Estimates for ideal, clean interfaces

hexagonal InN(11-20) with an orthorhombic SrSn(010) overlayer
functional: ML-r2SCAN+rVV10
remark: this method failed a lab check: work of separation
work of separation: 1.1 J/m²

orthorhombic NiGe(001) with a cubic Mo3Ga(100) overlayer
functional: ML-r2SCAN+rVV10
work of separation: 3.6 J/m²

Fm-3m PbS(111) on C2221 Y3TaO7(110)
functional: ML-r2SCAN+rVV10
work of separation: 0.6 J/m²

P4/mmm FePt(100) on P6/mmm YCu5(10-10)
functional: ML-r2SCAN+rVV10
work of separation: 3.6 J/m²

cubic AlSb(110) with a cubic HfO2(110) overlayer
functional: ML-r2SCAN+rVV10
work of separation: 1.3 J/m²

rhombohedral NiS(11-20) with an orthorhombic Pd2B(101) overlayer
functional: ML-r2SCAN+rVV10
work of separation: 1.6 J/m²

La(111) in contact with TiO2-terminated cubic perovskite-structured BaTiO3(001)
functional: ML-r2SCAN+rVV10
remark: this method failed a lab check: a work of adhesion's change between two substrates
work of separation: 2.9 J/m²

orthorhombic PtGe(011) with a monoclinic Pd7Se2(001) overlayer
functional: ML-r2SCAN+rVV10
work of separation: 2.5 J/m²

Bi(0001) on InTaO4(−111) (wolframite structure)
functional: ML-r2SCAN+rVV10
remark: this method failed a lab check: a work of adhesion's change between two substrates
work of separation: 0.4 J/m²

cubic PbSe(100) with a hexagonal Ti2InN(0001) overlayer
functional: ML-r2SCAN+rVV10
remark: this method failed a lab check: work of separation
work of separation: 3.1 J/m²

tetragonal Bi2OS2(001) with a cubic Au(111) overlayer
functional: ML-r2SCAN+rVV10
remark: this method failed a lab check: work of separation
work of separation: 0.7 J/m²

cubic GaAs(111)B with a rhombohedral SmSI(0001) overlayer
functional: ML-r2SCAN+rVV10
work of separation: 0.2 J/m²